ML-r2SCAN meta-GGA predicts that Cr<sub>3</sub>SnC in Pm-3m has an estimated band gap of 0.0 eV. ML-r2SCAN+rVV10 predicts that a dilute W impurity in Sb (elemental antimony) in R-3m has a heat of solution from its element of 3.2 eV. ML-PBEsol + spin-orbit coupling predicts that V<sub>2</sub>O in P-31m has a resistivity at 300 K of 62 μΩ cm. ML-r2SCAN meta-GGA predicts that Sr<sub>4</sub>Ca<sub>2</sub>Sn<sub>9</sub>O<sub>24</sub> in C2/m (temperature: 300) has a mean lattice thermal conductivity with one isotope of each element at 300 K by the Boltzmann equation in r2SCAN of 5 W/(m K). ML-HSE06 hybrid DFT gives amorphous silicon aluminum tantalum oxynitride (Al/(Si+Al+Ta) = 0.34, Ta/(Si+Al+Ta) = 0.26, N/(N+O) = 0.16) (remark: a learned potential made the glass) an estimated gap with tail states of 3.9 eV. ML-DD-RSH-CAM predicts that Si on Cd's site in AgCuCdSiSe4 in Pc (remark: further charges may be stable) has a transition level above valence band (0/-1) of 2.1 eV. ML-r2SCAN meta-GGA gives CaMgAg4Bi2 in P4/mmm a plasma frequency of 3.9 eV. ML-r2SCAN meta-GGA gives ZrRu on 4H-SiC(000-1) an interface energy of 2.0 J/m². ML-r2SCAN+rVV10, without spin-orbit coupling, over all directions predicts that ZrSnSe<sub>2</sub>S<sub>4</sub> in P-1 has a mean electron mass of 0.4 electron masses. ML-HSE06 hybrid DFT predicts that Lu<sub>2</sub>GaOsO<sub>6</sub> in P2<sub>1</sub>/c has an estimated band gap of 1.9 eV. ML-r2SCAN meta-GGA gives SCoAl<sub>2</sub> in P4/mmm a plasma frequency of 4.1 eV. ML-r2SCAN meta-GGA gives a (211) slab of Al (aluminium) in Ia-3 a work function of 4.1 eV. an ML model of the study of a defect (r2SCAN+rVV10, against HSE06's band edges) gives substitutional nitrogen on the sulfur site in AgUS<sub>3</sub> in R-3 (remark: further charges may be stable) a defect's formation energy in mid-gap, under the growth that favours it of 2.7 eV. ML-r2SCAN with HSE06's shift predicts that melt-quenched amorphous HfO2-ZrO2-Ta2O5-La2O3 (molar ratio 62.1:23:8.6:6.3) (remark: a learned potential made the glass; this method failed a lab check) has an estimated Tauc gap of 5.1 eV. ML-r2SCAN meta-GGA predicts that amorphous SiO<sub>2</sub>/HfO<sub>2</sub> with a mixed-oxide dipole layer (75% Mo, 25% Y) (remark: a learned potential made the glass; this method failed a lab check; the HfO2 is largely crystalline) has a threshold shift of -0.26 V. ML-HSE06 hybrid DFT predicts that Ba<sub>2</sub>WO<sub>5</sub>(100) in P4mm (from the bulk band edges) has an ionization potential of 5.4 eV. ML-r2SCAN meta-GGA gives SnDyBi<sub>3</sub>Si<sub>3</sub>O<sub>13</sub> in P3 (temperature: 300) a mean lattice thermal conductivity with one isotope of each element at 300 K by the Boltzmann equation in r2SCAN of 1.0 W/(m K). ML-r2SCANh gives ScTa<sub>3</sub>FeCo<sub>2</sub>N<sub>9</sub> in Cmc2<sub>1</sub> a static permittivity of 35. ML-r2SCAN meta-GGA gives Y5SnGe2 in P-3 a mean linear thermal expansion at 300 K of 11 ppm/K. ML-HSE06 hybrid DFT gives CsLuCdSe<sub>3</sub> in Cmcm an estimated band gap of 3.0 eV. ML-r2SCAN+rVV10 gives amorphous P54Mg35Ge11 oxide (remark: a learned potential made the glass) a formation energy of -2.6 eV/atom. ML-r2SCAN meta-GGA gives TiGe<sub>2</sub>/GaP(110) an interface energy of 0.9 J/m². ML-r2SCAN meta-GGA gives Cs<sub>2</sub>GaAgCl<sub>8</sub>(001) in Pnma an ionization potential of 7.1 eV. ML-r2SCAN meta-GGA gives Zn<sub>3</sub>MoO<sub>6</sub>(210) in P1 an ionization potential of 6.8 eV. ML-r2SCAN+rVV10 predicts that amorphous Al<sub>0.68</sub>Nb<sub>0.32</sub>O<sub>1.82</sub> (remark: a learned potential made the glass) has a Young's modulus of 128 GPa. ML-HSE06 + spin-orbit coupling gives an InGaAs (In content 12.5%)/Hg<sub>0.5625</sub>Zn<sub>0.3125</sub>Cd<sub>0.125</sub>S heterostructure, coherently strained to (001)-oriented GaAs<sub>0.8125</sub>P<sub>0.1875</sub> (remark: this method failed a lab check) a hole barrier from the first layer into the second of 0.9 eV. ML-PBEsol+U predicts that RbTlGa<sub>16</sub>Ag<sub>14</sub>O<sub>32</sub> in C2/m has an electronic permittivity of 6.0. ML-r2SCAN meta-GGA gives Pt<sub>5</sub>CuIn<sub>4</sub>(11-20) in P-3m1 a surface energy of 1.1 J/m². ML-r2SCAN meta-GGA predicts that Zn3PdNb2Al3 in P4/nmm has an estimated band gap of 0.0 eV. ML-r2SCAN+rVV10, averaged at 300 K predicts that LiU<sub>9</sub>Cu<sub>6</sub>Se<sub>22</sub> in P6<sub>3</sub> has a mean hole mass of 4 mₑ. ML-r2SCAN+rVV10 predicts that the interface between Pt<sub>3</sub>Sn(111) and rock salt-structured BaO(001) (remark: this method failed a lab check) has a work of separation of 1.1 J/m². ML-HSE06 + spin-orbit coupling predicts that a SiGe (Ge content 25%)/SiGe (Ge content 84.375%) heterostructure, coherently strained to (001)-oriented Si<sub>0.5</sub>Ge<sub>0.5</sub> (remark: this method failed a lab check) has a hole barrier from the first layer into the second of -0.5 eV.